Approximate values: calculated results with some random noise added.

Question: For the GaAs/Ge(110) interface, what is the conduction band offset Ec(GaAs) − Ec(Ge) in approximate HSE06? Answer: about 0.09 eV.
Entry for S for Si in the film (site 1, with 2 Ti and 4 Si as neighbours) at a contact of amorphous Ti0.50Si0.50 on Si, wide sample 2: approximate HSE06 + spin-orbit coupling segregation energy with respect to a bulk site = about -2.4 eV.
Next is the ZrSi–InGaP2(110) interface (remark: this method failed a lab check: a barrier's change between two contacts on one III–V crystal; this method failed a lab check: a barrier's change between two nitrides or other such compounds on Si or Ge), where approximate r2SCAN with HSE06 band edges puts the p-SBH at 0.93 eV.
For reference, the approximate HSE06 triple acceptor level (2−/3−) above Ev for a defect pair of a Sn-on-Hf substitution and a W-on-Hf substitution (Sn_Hf–W_Hf) in monoclinic HfO2 is 5.33 eV.
Evaluating the pairing energy (positive if bound) for neutral defects for C on O's site next to Hf on Si's site in alpha-quartz SiO2 (P3221) with approximate HSE06 gives about -0.6 eV.
The predicted valence band offset Ev(MgAl2O4) − Ev(SrTiN2) for a cubic MgAl2O4(100)/tetragonal SrTiN2(001) junction, using approximate r2SCAN+rVV10 with HSE06 band edges, is -3.11 eV.
The entry for migration of the Ge_Si–v_Si pair in 3C-SiC (F-43m, q=-1, unpaired electrons: 3) (remark: If the spin changes on the way, to 1 unpaired electrons, the barrier in r2SCAN could be as low as 3.52 eV; If the spin changes on the way, to 1 unpaired electrons, the barrier in HSE06 could be as low as 3.47 eV) records the approximate r²SCAN 3D migration energy barrier Em as 3.75 eV.
Going by approximate HSE06, the migration energy (Em) parallel to [0 0 1] for interstitial Pt (Pt_i) diffusion in rutile SnO2 (P4_2/mnm, q=+2) should be about 0.71 eV.
Using approximate HSE06 + spin-orbit coupling, we find that the change in n-type Schottky barrier height for As substituting for Si in plane 2 (site 2, 4 Si neighbors) at the a-Mo0.33Si0.67/Si interface, sample 1 is -0.23 eV.
Note that the approximate r²SCAN 3D migration energy barrier Em for Na migration by the interstitial mechanism in Si (Fd-3m, diamond-cubic, charge +1) is 0.95 eV.
For a system consisting of a defect pair of a Be-on-Ga substitution and a Ti-on-Ga substitution (Be_Ga–Ti_Ga) in β-Ga2O3, the approximate HSE06 pairing energy (positive if bound) for neutral defects is about 2.90 eV.
